1. Au3 B1 O3 Sr1 Te16 [#187]: ML-r²SCAN formation energy -0.40 eV/atom
2. interface between Pt3Sn(111) and MgWO4(010): ML-r²SCAN+rVV10 with HSE06 band edges electron barrier 1.31 eV
3. In0.9375Al0.0625As/In0.5Al0.25Ga0.25As0.9375Sb0.0625 on a (001) InAs substrate: ML-HSE06 with spin–orbit coupling (remark: this method failed a lab check) hole barrier from the first layer into the second -0.10 eV
4. Na(110) on ZnTiO3(0001) (ilmenite structure): ML-r²SCAN+rVV10 (remark: this method failed a lab check) work of separation 1.32 J/m²
5. InAs0.0625N0.9375/In0.625Ga0.375P on a (001) InP substrate: ML-HSE06 with spin–orbit coupling (remark: this method failed a lab check) electron barrier from the first layer into the second 0.74 eV
6. Ag4(SO4)Se [P213]: ML-r²SCAN mean linear thermal expansion at 300 K 16.4 ppm/K
7. As1 Mg2 Sb3 Sn2 [#5]: ML-r²SCAN estimated band gap 0.72 eV
8. La3 Pd4 Sn6 [#62]: ML-r²SCAN resistivity at 300 K 75 μΩ cm